Estimates from a network trained on simulations for known or invented materials (not calculations).

Formula  Space group  Case  Method  Remark  Result
CaCuTe  P6̄m2  -  ML-r²SCAN  -  rigidity modulus 26.0 GPa
Ni on BP(110)  -  -  ML-r²SCAN  -  interface energy per unit area 1.25 J m⁻²
La8PdGe5  I-4  -  ML-r²SCAN  -  electron-phonon resistivity at 300 K 283 μΩ-cm
Pt(001)/anatase-structured TiO₂(001) interface  -  -  ML-r²SCAN+rVV10 with HSE06 band edges  -  electron Schottky barrier 0.73 eV
Sc5Fe3SnN6  P42/mnm  neutral N vacancy, N-rich  ML-r²SCAN  -  ΔEf 2.33 eV
Au3Ga2Bi2  C2/m  (100) surface  ML-r²SCAN  -  specific surface energy 0.42 J m⁻²
NaTaO₃/LaAlₓIn₁₋ₓO₃ (x = 0.5) interface on a (001) Ba₀.₅Pb₀.₅TiO₃ substrate  -  -  an ML model of a dielectric-dependent hybrid + spin-orbit coupling  this method failed a lab check  ΔEv (NaTaO₃ relative to LaAl₀.₅In₀.₅O₃) -0.03 eV
Ca2NbWN5  Cmc21  -  ML-HSE06 with spin-orbit coupling where it matters, over all directions  -  average electron effective mass 1.20 m_e